Machine-learning estimates, not calculations

A complex of a Be-for-Si substitution and an interstitial Na atom (Be_Si–Na_i) in α-quartz SiO2 was studied in ML-hybrid DFT (HSE06) (remark: shallow levels aren't counted), where its (0/-) defect level below the bottom of the conduction band equals 5.83 eV.
Within estimated hybrid DFT (HSE06), a complex of a C-for-O substitution and a Li-for-Al substitution (CO–LiAl) in sapphire (Al2O3) (remark: shallow levels aren't counted) is found to have a (4+/3+) defect level below the bottom of the conduction band of 6.37 eV.
A complex of an interstitial Cr atom and a Ga interstitial (Cr_i–Ga_i) in monoclinic Ga2O3 was studied in ML-estimated hybrid DFT (HSE06) (remark: shallow levels aren't counted), where its (5+/4+) defect level below the bottom of the conduction band equals 1.97 eV.
Within estimated hybrid DFT (HSE06), a complex of a Be-for-Sr substitution and a Fe-for-Ti substitution (BeSr–FeTi) in tetragonal TiSrO3 (remark: shallow levels aren't counted) is found to have a (2+/+) defect level below the bottom of the conduction band of 2.86 eV.
Within surrogate hybrid DFT (HSE06), a complex of a B-for-Ca substitution and a Zn-for-Ca substitution (BCa–ZnCa) in cubic CaF2 (remark: shallow levels aren't counted) is found to have a (-/3-) defect level below the bottom of the conduction band of 0.97 eV.
Within ML-estimated hybrid DFT (HSE06), a complex of a Ti-for-Hf substitution and an interstitial Fe atom (Ti_Hf–Fe_i) in ZrHfO4 (space group Pc) (long-range-ordered alloy) (remark: shallow levels aren't counted) is found to have a (3+/2+) defect level below the bottom of the conduction band of 3.76 eV.
A complex of a Te-for-Si substitution and a missing C atom (TeSi–VC) in 4H-SiC was studied in ML-predicted hybrid DFT (HSE06) (remark: shallow levels aren't counted), where its (+/0) defect level below the bottom of the conduction band equals 1.63 eV.
Within ML-estimated hybrid DFT (HSE06), a complex of a Zr-for-In substitution and an interstitial Mn atom (Zr_In–Mn_i) in InP (remark: shallow levels aren't counted) is found to have a (3+/2+) defect level below the bottom of the conduction band of 1.22 eV.
A complex of substitutional Mg and an interstitial N atom (Mg_C–N_i) in cubic diamond (C) was studied in estimated hybrid DFT (HSE06) (remark: shallow levels aren't counted), where its (-/2-) defect level below the bottom of the conduction band equals 0.23 eV.
N on O's site next to Se on N's site in Si2N2O (space group Cmc21) was studied in ML-estimated hybrid DFT (HSE06) (remark: shallow levels aren't counted), where its (0/2-) defect level below the bottom of the conduction band equals 1.16 eV.
Within ML-hybrid DFT (HSE06), a complex of a C-for-O substitution and a Na-for-Zr substitution (CO–NaZr) in monoclinic ZrO2 (space group P21/c) (remark: shallow levels aren't counted) is found to have a (0/2-) defect level below the bottom of the conduction band of 1.5 eV.
Within ML-predicted hybrid DFT (HSE06), a complex of a Nb-for-Hf substitution and an interstitial Cu atom (Nb_Hf–Cu_i) in m-HfO2 (remark: shallow levels aren't counted) is found to have a (+/0) defect level below the bottom of the conduction band of 1.6 eV.